ML estimates for possibly hypothetical materials (not first-principles results):

| Crystal | Space group | Functional | Predicted bandgap energy [eV] |
|---|---|---|---|
| C14H28MnN2O12S2 | #2 | ML-r2SCAN meta-GGA | 2.2 |